Approximate values from a learned model for possibly hypothetical materials.

At the ML-r²SCAN+rVV10 level, a-S-Ta-Se (30 at.% Ta and 19 at.% Se, balance S) (remark: a learned potential made the glass) shows a gravimetric density of 6.56 g/cc. According to ML-r²SCAN+rVV10, a-Te-Sb-Ge (9 at.% Sb and 6 at.% Ge, balance Te) (remark: a learned potential made the glass) has a gravimetric density of 5.73 g/cc. At the ML-r²SCAN+rVV10 level, amorphous lanthanum aluminum niobium sodium oxide (Al/(La+Al+Nb+Na) = 0.27, Nb/(La+Al+Nb+Na) = 0.27, Na/(La+Al+Nb+Na) = 0.04) (remark: a learned potential made the glass) shows a gravimetric density of 5.12 g/cc. According to ML-r²SCAN+rVV10, amorphous niobium zinc oxide (Nb0.92Zn0.08O2.38) (remark: a learned potential made the glass) has a gravimetric density of 4.23 g/cc.